Estimated by a model fitted to DFT

Mg(0001)/ilmenite-type ZnTiO$_{3}$(10$\bar{1}$4) stack
functional: surrogate r²SCAN+rVV10
remark: this method failed a lab check: a work of adhesion's change between two substrates
interfacial work of separation: 1.2 J/m^2

Pnnm Ti2Se(010) on Ccce AuSn4(001)
functional: surrogate r²SCAN+rVV10
interfacial work of separation: 1.99 J/m^2

cubic CuI(100) covered by AgGaS$_{2}$(101)
functional: surrogate r²SCAN+rVV10
interfacial work of separation: 0.45 J/m^2

BaF$_{2}$(110) covered by AgGaTe$_{2}$(103)
functional: surrogate r²SCAN+rVV10
interfacial work of separation: 0.27 J/m^2

P4/mmm MnPt(101) on Fd-3m YPt2(111)
functional: surrogate r²SCAN+rVV10
interfacial work of separation: 3.51 J/m^2

Ag$_{2}$O(100) covered by Co$_{2}$Si(001)
functional: surrogate r²SCAN+rVV10
remark: this method failed a lab check: work of separation
interfacial work of separation: 3.2 J/m^2

NiSi$_{2}$(110) covered by LaCuO$_{3}$(11$\bar{2}$0)
functional: surrogate r²SCAN+rVV10
interfacial work of separation: 3.47 J/m^2

P63/mmc Lu(10-10) on Fm-3m YH2(110)
functional: surrogate r²SCAN+rVV10
interfacial work of separation: 2.55 J/m^2

LaYO$_{3}$(110) covered by Ti$_{2}$AlC(0001)
functional: surrogate r²SCAN+rVV10
remark: this method failed a lab check: work of separation
interfacial work of separation: 2.41 J/m^2

I4/mmm VNi3(001) on Cmcm ZrGe2(010)
functional: surrogate r²SCAN+rVV10
interfacial work of separation: 3.9 J/m^2

Cu(111) covered by CuAu(101)
functional: surrogate r²SCAN+rVV10
interfacial work of separation: 3.1 J/m^2

Al(111) on Al2SiO5(001) (andalusite structure)
functional: surrogate r²SCAN+rVV10
remark: this method failed a lab check: a work of adhesion's change between two substrates
interfacial work of separation: 0.83 J/m^2

ZnWO$_{4}$(110) covered by Ag(111)
functional: surrogate r²SCAN+rVV10
remark: this method failed a lab check: work of separation
interfacial work of separation: 0.77 J/m^2

Sr$_{2}$NI(10$\bar{1}$4) covered by Hf$_{5}$Te$_{4}$(110)
functional: surrogate r²SCAN+rVV10
remark: this method failed a lab check: work of separation
interfacial work of separation: 0.6 J/m^2

NdBO$_{3}$(101) covered by GeAsSe(001)
functional: surrogate r²SCAN+rVV10
interfacial work of separation: 0.35 J/m^2

Pnnm NiSb2(110) on Pm-3m TbHg(110)
functional: surrogate r²SCAN+rVV10
interfacial work of separation: 2.29 J/m^2